crystal, symmetry, functional, absorption of a small sphere in water (400 to 700 nm) [μm²/μm³]
LuSe₃, Cmcm, ML-r2SCAN+rVV10, 33.9